We used a machine-learned model to estimate what the named method would give for every value below; these are not calculations or measurements. Some random noise has been added.

What does ML-predicted HSE06 give for the pair stabilization energy (energy saved by combining two neutral defects into a neutral complex) of a defect pair in Ga2O3 (C2/m) with Ge substituting for Ga next to the P-on-O substitution? 1.2 eV.
When monolayer MoTe2 in which a vacancy left by a missing Te atom has captured an extra Sc atom on the monolayer is treated with ML-predicted HSE06, the pair dissociation energy (energy needed to split the neutral pair into isolated neutral defects) is about 2.30 eV.
Going by ML-predicted HSE06, the binding energy (neutral pair relative to its separate neutral parts, positive if bound) for the nearest-neighbour configuration of the Sr monovacancy and Be at a site normally held by Sr in SrTiO3 (I4/mcm) should be 0.4 eV.
Note on Mn on the Sn sublattice and the Cl interstitial on neighbouring sites in SnO2: binding energy (cost of moving the two defects far apart, all species neutral) with ML-predicted HSE06 is 1.5 eV.
[ML-predicted HSE06] The pair binding energy for the nearest-neighbour pair of the Se-on-O substitution and the Ni-on-In substitution in bixbyite In2O3 (remark: all defects neutral) is about 0.61 eV.
This section concerns a pair of adjacent defects in AlAs comprising one C atom in an interstitial position and one F atom in an interstitial position (remark: all defects neutral), whose defect-defect binding energy in ML-predicted HSE06 is 1.5 eV.
